| Formula | Symmetry | Theory | Result |
|---|---|---|---|
| ZnZrTiO$_{5}$ | C2/c | ML-r2SCAN meta-GGA | electron effective mass 1.50 m₀ |
| Tl$_{2}$Al$_{2}$S$_{3}$MoO$_{16}$ | P3m1 | ML-HSE06 hybrid DFT | estimated band gap 3.68 eV |